SnSe(111) (Cmcm)/α-CaF2(111) was studied in ML-r2SCAN+rVV10 (remark: this method failed a lab check), where its separation work equals 0.33 J/m².

Within ML-r2SCAN with HSE06 band edges, GaN(10-10) contacted by LaRh2 (remark: this method failed a lab check) is found to have an n-type Schottky barrier height of 1.43 eV.